Estimates, from a fitted model

For each compound: ML-estimated band gap [eV]; ML-estimated Vickers hardness [GPa]; ML-estimated Young's modulus [GPa]; ML-estimated enthalpy of formation [eV/at.]
Cu₃Ta₀.₇₅P₀.₂₅Te₃S, 1.35 3.1 55 -0.36
AgNd3Se7Si, 2.06 3.9 76 -1.6
Ba₂Sb₂S₅, 2.06 1.1 42 -1.3
CdSn₀.₈Si₀.₂O₃, 3.42 7.5 160 -1.9
LiCuS₄, 1.54 2.9 57 -0.47
KLuSe₂, 3.28 1.7 65 -1.9
Pr₀.₉₅Nd₀.₀₅ScO₃, 5.61 9 220 -3.9
CdIn₆Cu₂GeO₁₃, 2.42 7.8 130 -1.7